Estimated by a model fitted to DFT

| formula | symmetry | case | method | remark | result |
|---|---|---|---|---|---|
| ceria (CeO2) | Fm-3m | substitutional Ga on the Ce site immediately neighbouring Sn occupying one Ce site | ML-estimated HSE06 | - | binding energy (positive if they attract) (Ga_Ce(-1) + Sn_Ce(0) → Ga_Ce–Sn_Ce(-1)) 0.31 eV |
| zinc-blende CdTe | - | 0 state of Zr_i | ML-r2SCAN | - | diffusion barrier 1.09 eV |
| silicon | - | extra Fe atom between lattice sites next to the Co interstitial | ML-estimated HSE06 | - | E_B (neutral) 0.34 eV |
| crystalline InGaZnO4, with Ga and Zn ordered in rows | - | K_In-N_O pair | ML-HSE06 | shallow levels aren't counted | +3/+2 thermodynamic level (from VBM) 0.98 eV |
| anatase TiO2 | I41/amd | F-on-O substitution in the first coordination shell of an interstitial Li atom | ML-estimated HSE06 | - | equilibrium binding energy at the host's own trapped hole's level -0.1 eV |
| SiGe, ordered as zinc blende (the real alloy is random) | - | F substituting for Si next to Ru substituting for Si | estimated HSE06 | shallow levels aren't counted | transition level above valence band (-1/-2) 1.07 eV |
| α-quartz SiO2 | - | substitutional Sc on the Si site and substitutional Be on the Si site side by side | surrogate HSE06 | shallow levels aren't counted | transition level above valence band (-2/-3) 4.81 eV |
| bulk 2H-WSe2 | - | Br-on-Se substitution in the first coordination shell of a single Re atom replacing W | surrogate HSE06 | shallow levels aren't counted | location of ε(+1/0) above the valence band edge 0.88 eV |
| wurtzite GaN | - | Hf substituting for Ga with Sn on the Ga sublattice as its nearest neighbour | estimated HSE06 | - | binding energy for all-neutral constituents -0.31 eV |
| tetragonal SrTiO3 | - | nearest-neighbor pair of Zr in place of one Sr atom and Na in place of one Sr atom | ML-HSE06 | - | binding energy (positive if they attract) (Na_Sr(-1) + Zr_Sr(+1) → Na_Sr–Zr_Sr(0)) -0.05 eV |
| α-Al2O3 | R-3c | B on the Al sublattice and Cu at an interstitial site side by side | ML-predicted HSE06 | shallow levels aren't counted | -1/-3 charge-state transition energy above the VBM 7.87 eV |
| 4H-SiC | P63mc | Hf-on-C substitution directly beside the P_Si substitutional defect | ML-predicted HSE06 | shallow levels aren't counted | ε(+2/+1) above the valence band maximum 0.84 eV |